About these data: all values are estimated by a machine-learned model of the named method and are neither calculated nor measured. Some random noise has been added.

Entry for interstitial O and a single Ba atom replacing Sc side by side in Sc2O3 (remark: all defects neutral): surrogate HSE06 pairwise binding energy = about 0.64 eV.
With exchange and correlation described by surrogate r2SCAN, the solute segregation energy (energy with the dopant at its preferred interface site less that with it in the semiconductor) for one Zn atom in an interstitial position at the interface between Ta2AlC and Si(001) (remark: an idealized interface) is -2.1 eV.
In this work, the segregation energy for a single Fe interstitial at the interface that Ge(111) forms with TaNi2 (remark: an idealized interface) at the surrogate r2SCAN level is -2.24 eV.
Surrogate HSE06 puts the complex binding energy (sum of the two neutral formation energies minus that of the neutral pair) for GeO2 (P42/mnm) with N occupying one O site sitting right next to the Bi-on-Ge substitution at 2.8 eV.
What does surrogate HSE06 give for the neutral-pair binding energy of a defect pair in anatase TiO2 with the H interstitial next to one H atom in an interstitial position? 0.8 eV.
Method: surrogate HSE06; property: sequential binding energy (energy with which the preformed neutral cluster holds one further neutral interstitial); structure: S at an interstitial site attached to the vacancy-dopant cluster AlV in silicon; value: 5.01 eV.
Entry for one Na atom in an interstitial position adjacent to the Sn-on-N substitution in orthorhombic Si2N2O: surrogate HSE06 binding energy (drop in energy from two distant neutral defects to one neutral pair) = 4.00 eV.
System: one N atom in an interstitial position at an interface site in the TiSi/SiGe(001) stack (remark: an idealized interface); functional: surrogate r2SCAN; interfacial dopant segregation energy: -1.78 eV.
In surrogate r2SCAN, the relaxed separation work (lower of the values for leaving the impurity on the film or on the substrate) associated with a layer of W(110) on a substrate of Si-ended Ti3SiC2(0001) (312 MAX structure) with 4.9e14 atoms/cm² of C sandwiched between them (remark: not checked against measurements) is 3.7 J/m2.
Estimated work of separation after relaxation for the Ga(010)-on-WSi2(101) (molybdenum disilicide structure) interface carrying 9.9 O atoms per square nanometre (remark: this method has passed no lab check, and failed one on pairs that react) (surrogate r2SCAN+rVV10): about 1.5 J/m2.
The predicted best-site segregation energy (interface minus semiconductor interior) for the Sb_Si substitutional defect sitting between the C49-TiSi2 (C49) film and the SiGe(110) surface (remark: an idealized interface), using surrogate r2SCAN, is -0.53 eV.
Surrogate r2SCAN puts the segregation energy (minimum dopant energy over interface sites minus its energy within the semiconductor) for the Li_i defect at an interface site in the amorphous Hf0.9Si0.1O1.45N0.36/SiGe(001) stack (remark: an idealized interface; a learned potential made the glass) at about -1.9 eV.
Result for Au(001) on Nb2C(01-12) (anti-CdI2 structure) with B impurities at 4.3e14 cm⁻² where the two meet (remark: not checked against measurements), surrogate r2SCAN level, relaxed interfacial work of separation: about 2.9 J/m2.
